# Estimates from a network trained on simulations for known or invented materials

[ML-r2SCAN+rVV10] monolayer SnSe on Td-WTe2: unrelaxed work of adhesion = 0.35 J/m²
[ML-r2SCAN] amorphous SiO2/HfO2 with an oxide layer of 75% Ba and 25% Ca (remark: a learned potential made the glass; this method failed a lab check; the HfO2 is largely crystalline): ΔVth = -1.278 V
[ML-r2SCAN] Al3Sn on amorphous HfO2 (remark: a learned potential made the glass): unrelaxed W_sep = 1.76 J/m²
[ML-r2SCAN] YWB₄ (Pbam): static dielectric constant κ = 35.4
[ML-r2SCAN+U+rVV10] Ca₂MnSnCl₈ (P2/m): hole eff. mass = 1.50 m0
[ML-r2SCAN+rVV10 with HSE06 band edges] Fm-3m SrS(100) on Fm-3m PbSe(111): valence band offset Ev(SrS) − Ev(PbSe) = -1.56 eV
[an ML model of the study of a defect (r2SCAN, against HSE06's band edges, with one trapped carrier's self-interaction removed)] GeSe2 (Pna21), Ga on Ge's site (remark: further charges may be stable): defect formation energy (DFE) with EF at the center of the band gap, under defect-favoring growth conditions = 0.11 eV
[ML-r2SCAN+rVV10] C (P6₃/mmc), dilute substitutional O atom (OC): heat of solution ΔH_sol from the pure element = 3.23 eV
[ML-r2SCAN+rVV10 with HSE06 band edges] cubic CdSe (110)/rhombohedral RbHoSe₂ (10-14) interface (remark: 4f levels left out): valence band offset Ev(CdSe) − Ev(RbHoSe₂) = -0.14 eV
[ML-r2SCAN] Hf₂AuAl (P4/mmm): estimated band gap = 0.00 eV
[ML-r2SCAN] melt-quenched amorphous La₄₀Co₆B₅₄ (at.%) (remark: a learned potential made the glass): mass density (ρ) = 5.89 g/cm^3
[ML-r2SCAN+rVV10 with HSE06 band edges] anti-Ruddlesden–Popper Ca₄Bi₂O (001)/tetragonal CdZnTe₂ (001) [zincblende (100)] interface: valence band offset Ev(Ca₄Bi₂O) − Ev(CdZnTe₂) = 0.94 eV
[ML-revTPSS] MnCu₄ (I4/m): estimated band gap = 0.00 eV
[ML-r2SCAN] Rh, dilute S impurity: heat of solution ΔH_sol from the pure element = 1.07 eV
[ML-HSE06] BaZnSO₅ (C2/c): clamped-ion dielectric permittivity ε(∞) = 2.82
[ML-r2SCAN+rVV10 and PBEsol] RbGdTe₄ (P4/nbm): static dielectric constant κ = 14.0